Rough figures, taken from calculations and perturbed at random

approximate HSE run on monoclinic InGaZnO4 [P2/m], defect pair of H in an interstitial position and a missing In atom (H_i–v_In), an ordered alloy (remark: the host may rearrange around v_In–H_i(0); the host may rearrange around v_In(0)) finished: complex binding energy (neutral pair from neutral constituents, energy released on pairing) = 3.39 eV
approximate HSE run on wurtzite GaN [P63mc], S on N's site next to Sn on Ga's site finished: complex binding energy (p-type limit, E_F = E_v, energy released on pairing) = -1.08 eV
approximate HSE run on MgO [Fm-3m], Sc on Mg's site next to interstitial H finished: complex binding energy ((Sc_Mg–H_i)⁰ formed from Sc_Mg⁺ + H_i⁻, energy released on pairing) = 0.92 eV
approximate HSE run on corundum (Al2O3), defect pair of a missing Al atom and C on the Al site (VAl–CAl) (remark: C_Al–v_Al(-3) may not be converged; v_Al can rearrange into a lower defect) finished: complex binding energy ((C_Al–v_Al)³⁻ formed from C_Al⁰ + v_Al³⁻, energy released on pairing) = 0.89 eV
approximate HSE run on 4H-SiC, defect pair of a missing C atom and Ti on the Si site (VC–TiSi) finished: complex binding energy ((Ti_Si–v_C)⁰ formed from Ti_Si⁰ + v_C⁰, energy released on pairing) = 2.12 eV
approximate HSE run on monoclinic HfZrO4 [Pc], defect pair of a missing O atom and Ta on the Hf site (VO–TaHf), an ordered alloy finished: complex binding energy ((Ta_Hf–v_O)⁻ formed from Ta_Hf⁻ + v_O⁰, energy released on pairing) = 0.83 eV
approximate HSE run on monoclinic ZrO2 [P2_1/c], defect pair of Nb on the Zr site and Mg on the Zr site (NbZr–MgZr) (remark: the host may rearrange around Mg_Zr–Nb_Zr(+2); the host may rearrange around Mg_Zr(+1)) finished: complex binding energy ((Mg_Zr–Nb_Zr)²⁺ formed from Mg_Zr⁺ + Nb_Zr⁺, energy released on pairing) = -0.42 eV
approximate HSE run on zinc-blende GaAs, defect pair of H in an interstitial position and Si on the As site (H_i–Si_As) finished: complex binding energy (neutral pair from neutral constituents, energy released on pairing) = 2.07 eV
approximate HSE run on zinc-blende CdTe [F-43m], P on Te's site next to a vacancy of Te finished: complex binding energy (neutral pair from neutral constituents, energy released on pairing) = 1.32 eV
approximate HSE run on alpha-quartz SiO2, defect pair of S on the O site and N on the O site (SO–NO) (remark: the host may rearrange around N_O–S_O(+3); N_O–S_O(+3) may not be converged; S_O(+2) may not be converged; the host may rearrange around S_O(+2)) finished: complex binding energy ((N_O–S_O)³⁺ formed from N_O⁺ + S_O²⁺, energy released on pairing) = 1.79 eV
approximate HSE run on diamond cubic Si [Fd-3m], Al on Si's site next to Te on Si's site finished: complex binding energy (neutral pair from neutral constituents, energy released on pairing) = 1.89 eV
approximate HSE run on bixbyite In2O3, defect pair of H in an interstitial position and a missing O atom (H_i–v_O) finished: complex binding energy (E_F = E_v + E_g/2, energy released on pairing) = -0.55 eV
approximate HSE run on cubic AlAs, defect pair of a missing As atom and C on the As site (VAs–CAs) finished: complex binding energy ((C_As–v_As)²⁻ formed from C_As⁻ + v_As⁻, energy released on pairing) = -0.48 eV
approximate HSE run on orthorhombic Si2N2O [Cmc2_1], defect pair of P on the Si site and P on the Si site (PSi–PSi) finished: complex binding energy ((P_Si–P_Si)⁰ formed from P_Si⁻ + P_Si⁺, energy released on pairing) = 2.13 eV
approximate HSE run on rhombohedral perovskite LaAlO3, defect pair of H in an interstitial position and Mg on the Al site (H_i–Mg_Al) finished: complex binding energy (E_F = E_v + E_g/2, energy released on pairing) = 0.74 eV
approximate HSE run on wurtzite AlN [P6_3mc], defect pair of Si on the Al site and Sc on the Al site (SiAl–ScAl) finished: complex binding energy ((Sc_Al–Si_Al)⁺ formed from Sc_Al⁰ + Si_Al⁺, energy released on pairing) = -0.21 eV
approximate HSE run on monoclinic HfO2, defect pair of Li in an interstitial position and Ba on the Hf site (Li_i–Ba_Hf) finished: complex binding energy ((Ba_Hf–Li_i)⁻ formed from Ba_Hf²⁻ + Li_i⁺, energy released on pairing) = 0.34 eV
approximate HSE run on cubic diamond (C), defect pair of a C interstitial and a C interstitial (C_i–C_i) finished: complex binding energy ((C_i–C_i)⁻ formed from C_i⁻ + C_i⁰, energy released on pairing) = 6.59 eV
approximate HSE run on h-BN, defect pair of O on the N site and Mg on the B site (ON–MgB) finished: complex binding energy (E_F = E_v + E_g/2, energy released on pairing) = 2.82 eV
approximate HSE run on antiferrodistortive SrTiO3, defect pair of Nb on the Ti site and Al on the Ti site (NbTi–AlTi) (remark: sensitive to the host's soft mode; the perfect host can distort, which the reference lacks) finished: complex binding energy ((Al_Ti–Nb_Ti)⁰ formed from Al_Ti⁻ + Nb_Ti⁺, energy released on pairing) = -0.05 eV
approximate HSE run on ZrSiO4 [I41/amd], P on Si's site next to interstitial H finished: complex binding energy (E_F = E_v + E_g/2, energy released on pairing) = -0.83 eV
approximate HSE run on beta-Si3N4, defect pair of O on the N site and Hf on the Si site (ON–HfSi) finished: complex binding energy (p-type limit, E_F = E_v, energy released on pairing) = 0.76 eV
approximate HSE run on cubic ZnSe, defect pair of a missing Se atom and N on the Se site (VSe–NSe) finished: complex binding energy ((N_Se–v_Se)⁺ formed from N_Se⁻ + v_Se²⁺, energy released on pairing) = 0.89 eV
approximate HSE run on cubic Y2O3, defect pair of H in an interstitial position and N on the O site (H_i–N_O) finished: complex binding energy ((N_O–H_i)³⁺ formed from N_O²⁺ + H_i⁺, energy released on pairing) = -0.13 eV